Estimates, from a fitted model

For each compound: ML-estimated melting point [kelvins]; ML-estimated thermal conductivity κ [W/m·K]; ML-estimated Debye temperature [K]
La2O6Zn3 = 1800 3.18 392
Ir7Si3 = 1900 8.9 309
Ba2I16Pb3 = 670 0.350 99.0
Zr0.97La0.03F4 = 1100 3.69 418
I3KLi2O9 = 710 0.89 260
Ge9Ho26Ru8 = 1600 1.15 227
As2Na2S6Sn = 750 1.01 223
Hg3Bi2O2 = 700 4.35 115
Al3Br3Cl12HoTl3 = 550 0.409 128
F6GaSc = 1200 5.0 413
LaSe3Sm = 1800 1.11 232
Sr3Cd = 920 21.2 156
AsAu3 = 860 19.3 149
GePt3 = 1400 1.50 237
TbHC = 1600 9.8 396
Br6CeCs3 = 980 0.53 118